crystal & functional & remark & n-SBH [eV] \\
\hline
As(01$\bar{1}$2) contact to single-layer SnS & ML-r2SCAN+rVV10 with HSE06 band edges & this method failed a lab check & 1.25 \\
Ti(10$\bar{1}$0) contact to single-layer PtTe$_{2}$ & ML-r2SCAN+rVV10 with HSE06 band edges & this method failed a lab check & 1.32 \\
TiTe$_{2}$ contact to single-layer MoSSe (Se side down) & ML-r2SCAN+rVV10 with HSE06 band edges & this method failed a lab check & 1.32 \\
Bi(0001) contact to single-layer PdS$_{2}$ & ML-r2SCAN+rVV10 with HSE06 band edges & this method failed a lab check & 0.43 \\
TaC(100) contact to single-layer ZrSe$_{2}$ & ML-r2SCAN+rVV10 with HSE06 band edges & this method failed a lab check & 0.23 \\
Td-MoTe$_{2}$ contact to single-layer phosphorene & ML-r2SCAN+rVV10 with HSE06 band edges & this method failed a lab check & 0.93 \\
monolayer Sb2Te3 on RuAl(110) & ML-r2SCAN+rVV10 with HSE06 band edges & this method failed a lab check & -0.14 \\
VN(100) contact to single-layer PtS$_{2}$ & ML-r2SCAN+rVV10 with HSE06 band edges & this method failed a lab check & 0.65 \\
Ca$_{2}$N contact to single-layer SnSe$_{2}$ & ML-r2SCAN+rVV10 with HSE06 band edges & this method failed a lab check & 0.00 \\
Tl(0001) contact to single-layer phosphorene & ML-r2SCAN+rVV10 with HSE06 band edges & this method failed a lab check & 0.29 \\
Hf(0001) contact to single-layer GaSe & ML-r2SCAN+rVV10 with HSE06 band edges & this method failed a lab check & 1.60 \\
monolayer α-In2Se3 (octahedral In down) on Cu(100) & ML-r2SCAN+rVV10 with HSE06 band edges & this method failed a lab check & -0.44 \\